Values estimated by a neural network for possibly hypothetical materials (not first-principles results).

| compound | space group | system | method | remark | result |
|---|---|---|---|---|---|
| boron magnesium oxide glass (B0.67Mg0.33O1.335) | - | - | ML-r2SCAN+rVV10 | a learned potential made the glass | density 2.37 g/cm³ |
| orthorhombic NaSi3As3(100) | Cmc2_1 | from the bulk band edges | ML-HSE06 | - | ionization energy 4.79 eV |
| CoGaBrCl4 | P-1 | - | ML-r2SCAN+U+rVV10 | - | hole mass 5.6 m_e |
| Ga-Zr-O glass (cation ratio Ga:Zr = 87:13) | - | - | ML-r2SCAN+rVV10 | a learned potential made the glass | density 5.26 g/cm³ |
| a-SiO2–Ir3Y interface | - | - | ML-r2SCAN | a learned potential made the glass | unrelaxed work of separation 1.50 J/m² |
| tetragonal Ta4WMn5(103) | P4/mmm | - | ML-r2SCAN | - | work function 4.61 eV |
| tetragonal CuNiTe2PdPt(100) | P4/nmm | - | ML-RPBE | - | adsorption energy of CH3 by RPBE 1.07 eV |
| trigonal LiHf4TiCo5Sb4Te2 | P3m1 | - | ML-r2SCAN | - | formation energy -0.64 eV per atom |
| orthorhombic Sc2MnSi6 | Pbam | V_{Si}^{0}, Si-rich limit | ML-r2SCAN | - | formation energy 0.96 eV |
| niobium lead oxide glass (Nb0.57Pb0.43O1.855) | - | - | ML-r2SCAN+rVV10 | a learned potential made the glass | density 6.12 g/cm³ |
| zirconium tantalum silicon yttrium oxide glass (Zr0.47Ta0.23Si0.22Y0.08O2.075) | - | - | ML-r2SCAN with HSE06's shift | a learned potential made the glass; this method failed a lab check | predicted Tauc gap 5.07 eV |
| monoclinic BaSrSnP2 | P2_1/c | - | ML-r2SCAN+rVV10 | - | bulk modulus 40.6 GPa |